1. Al4Si3O12 [I4122], (1 0 1) facet: ML-DFT (r2SCAN) surface energy per unit area 1.4 J/m^2